These calculated values have been blurred a little, so none is exact.

For the Ru(10-11) GB with O_i at site 2, the approximate r²SCAN (Ansatz, on a learned potential's structure, cutoff ev: 700, mesh ang: 32) GB segregation energy E_seg per defect is about -1.4 eV.
The approximate r²SCAN number for the migration barrier Em in the [0 1 0] direction of N migration by the interstitial mechanism in Al2O3 (C2/m, θ-phase, charge -1) is 0.6 eV.
As for Pnma GeS(100) on Cmc21 Mg2PN3(100), the work of separation W_sep with approximate r²SCAN+rVV10 comes out at 1.32 J/m2.
Approximate r²SCAN (VASP, relaxed, spin orbit: False) predicts the bulk-to-site segregation energy for an amorphous Ti0.50Si0.50 contact on Si (sample 3) with In at void site 1 of the film, next to 4 Ti and 6 Si atoms to be about 0.20 eV.
Result for diffusion of the F_O-V_O complex in β-Ga2O3 (C2/m, monoclinic, q = +3) (remark: The guest and the vacancy have formal charges of one sign, so they may repel, and be kept together only by the definition), approximate r²SCAN level, two-dimensional migration barrier ΔEm in the (1 0 0) plane (upper limit): 1.7 eV.
The approximate HSE data give the E_bind (neutral pair from neutral constituents, energy cost of separating the pair) for a nearest-neighbor Te_As–H_i pair in CuAu-I ordered In0.5Ga0.5As (P-4m2, tetragonal, ordered alloy) (remark: the host may rearrange around Te_As–H_i(0)) as -0.05 eV.
